Within ML-r2SCAN meta-GGA, H3 I1 Sr2 [P-3m1] is found to have an electron effective mass of 0.61 electron masses.
Within ML-RPBE, the (131) surface of RbCu2VTe4 [Ama2] is found to have an adsorption energy of H by RPBE of 0.38 eV.
a-Pb0.68Ga0.17Ge0.15 was studied in ML-r²SCAN+rVV10 (remark: a learned potential made the glass), where its Young's modulus equals 31.7 GPa.
N8 Sc5 Ta2 [Immm] was studied in ML-r2SCAN meta-GGA, where its plasma frequency equals 3.43 eV.
Within ML-r2SCAN meta-GGA, the (0001) surface of Hf2ON [P-31m] is found to have a work function of 4.18 eV.
TlSiO4 [C2/m] was studied in ML-DFT (PBEsol), where its bulk modulus equals 85 GPa.
The (110) facet of Ge1 Zn3 [Pm-3m] was studied in ML-r2SCAN meta-GGA, where its work function equals 4.32 eV.
the scandium nitride (100) [Fm-3m]/SmSF(001) [P4/nmm] interface was studied in ML-r²SCAN+rVV10 with HSE06 band edges (remark: 4f levels left out), where its valence offset (film less substrate) equals 1.88 eV.